## DyHfBrCl4O (No. 15)
ML-r²SCAN+rVV10 results
remark: 4f levels left out
estimated band gap: 4.03 eV

## Mn11V3Co13Ge (No. 183), Co–Mn exchange defect, charge: 0
ML-DFT (r2SCAN) results
formation energy of a close antisite pair: -0.12 eV

## ScInWS4 (No. 2), T/K = 300
ML-r²SCAN+rVV10 results
lattice thermal conductivity κ_pure of isotopically pure material: 2.13 W/m·K

## Sc2Ga4O9 (No. 165)
ML-r²SCANh results
remark: without LO-TO splitting
top zone-centre optical mode: 721 cm-1